These calculated values have been blurred a little, so none is exact

Calculations on C on S's site next to Mo on W's site in 2H-WS2 (P63/mmc) with approximate HSE06 yield an Eb (> 0 is attractive) for Fermi level at the conduction band minimum of -0.29 eV.

With approximate HSE06, we obtain for N incorporated on the O sublattice in monoclinic gallium oxide a (4+/2+) thermodynamic transition level below the conduction band edge of 3.35 eV.

With approximate HSE06, we obtain for Zn on Ga's site next to interstitial F in wurtzite GaN (P63mc) (remark: Zn_Ga–F_i can rearrange into a lower defect; F_i can rearrange into a lower defect) an Eb (> 0 is attractive) for Zn_Ga^- + F_i^- -> (Zn_Ga-F_i)^2- of -0.46 eV.

With approximate HSE06, we obtain for Sc incorporated on the Ti sublattice adjacent to Al incorporated on the Ti sublattice in tetragonal strontium titanate (I4/mcm, #140) (remark: sensitive to the host's soft mode; the perfect host can distort, which the reference lacks; the host may rearrange around Al_Ti–Sc_Ti(0)) a (0/2-) thermodynamic transition level above the valence band edge of 0.51 eV.